| formula | space group | case | functional | remark | result |
|---|---|---|---|---|---|
| a-Si0.88Na0.12OxNy (N/(N+O) = 0.38) | - | - | ML-r²SCAN with HSE06's shift | a learned potential made the glass; this method failed a lab check | predicted Tauc gap 5.3 eV |
| RhTe2/single-layer PdSe2 contact | - | - | ML-r²SCAN+rVV10 | - | unrelaxed work of separation 0.3 J/m² |
| monoclinic YMg3Al3As6 | C2/m, monoclinic | point defect Mo_As | ML-r²SCAN+rVV10 with HSE06 band edges | further charges may be stable | transition level above valence band (+1/0) 0.3 eV |
| triclinic Rb2U3Te4O18 | P-1, triclinic | (100) slab | ML-RPBE | - | adsorption energy of O by RPBE 3.3 eV |
| Li4SnGe2O6 | C2 | - | ML-r²SCAN | - | mean lattice thermal conductivity with one isotope of each element at 300 K by the Boltzmann equation in r2SCAN 3 W/(m K) |
| orthorhombic FPtSi | Pmmn, orthorhombic | - | ML-r²SCAN | - | phonon-limited resistivity at 300 K 24 μΩ cm |
| orthorhombic Co2ZnGe2 | Pmmn, orthorhombic | (011) slab | ML-r²SCAN | - | work function 4.6 eV |
| BAs (110)–Cd (0001) interface | - | - | ML-r²SCAN+rVV10 with HSE06 band edges | - | electron barrier 1.5 eV |